Surrogate-model predictions

| Formula | Theory | Remark | Work of separation [J/m²] |
|---|---|---|---|
| P4/mmm TiAlN2(001) [rock salt (100)] on P21/c MoO2(10-1) | estimated r²SCAN+rVV10 | - | 2.67 |
| Fm-3m Au(110) on Fdd2 Ba3P4(010) | estimated r²SCAN+rVV10 | this method failed a lab check: work of separation | 1.5 |
| Im-3m K(110) on Pm-3m Cu3Au(100) | estimated r²SCAN+rVV10 | - | 1.18 |
| Pnma IrGe(011) on Fm-3m Pt(111) | estimated r²SCAN+rVV10 | - | 3.21 |